Surrogate-model predictions

Calculations on B at a site normally held by Hf as a nearest neighbour of S occupying one O site in monoclinic HfO2 with estimated HSE06 yield a defect-pair binding energy for B_Hf(-1) + S_O(+4) → B_Hf–S_O(+3) of 4.79 eV.